Approximate values from a learned model for real and hypothetical materials (not first-principles results):

When La$_3$Mo$_2$O$_{10}$ (lanthanum molybdenum oxide) (C2/m) is calculated with ML-r2SCAN, the density-of-states mass m$_d$* for holes is 8.5 m₀.
We ran ML-r2SCAN on ErSb$_2$MoO$_5$F (C2/c) and found that its density is 6.74 g cm⁻³.
We ran ML-r2SCAN on Ti3GeIr15Ru12 (I4/mmm) and found that its mean sound velocity v$_m$ is 3.82 km/s.
When Sc$_5$RhTe$_4$ (scandium rhodium telluride) (I4/mmm) is calculated with ML-r2SCAN, the (ρλ)_max (worst transport axis) is 119 ×10⁻¹⁶ Ω m².
We ran ML-r2SCAN on intermetallic La$_3$Ag$_3$Al$_2$ (Cm) and found that its universal anisotropy index (5G_V/G$_R$ + K$_V$/K$_R$ − 6) is 0.99.
We ran ML-r2SCAN+U on CuPtO3 (P-1) and found that its predicted E$_g$^dir is 1.16 eV.
When intermetallic RbIr$_2$ (Imma) is calculated with ML-r2SCAN, the incompressibility K is 69 GPa.
When CuMn2(PO4)2 (P-1) is calculated with ML-r2SCAN+U, the energy separation to the next valence band of the same spin is 0.188 eV.
When Zr2Nb4N3 (P-3m1) is calculated with ML-r2SCAN, the total DOS at the Fermi energy is 0.396 per eV per atom.
When Zn12Cu3Ni2Pt3 (P-62m) is calculated with ML-r2SCAN, the reflectivity for light of wavelength 450 nm is 57.1 %.
We ran ML-r2SCAN+rVV10 on SrYSe2 (R-3m) and found that its elastic modulus c$_{12}$ is 32 GPa.
We ran ML-r2SCAN on Sn$_4$N (tin nitride) (P$\bar{3}$m1) and found that its E$_{coh}$ per atom is 3.40 eV/atom.